## Cd3CoFe8O16 in P-4m2
ML-r²SCAN+U results
bulk modulus: 173 GPa

## Bi3SnO in Pm-3m
ML-r²SCAN, quasi-harmonic to first order results
mean linear thermal expansion at 300 K by r2SCAN: 19.5 10⁻⁶/K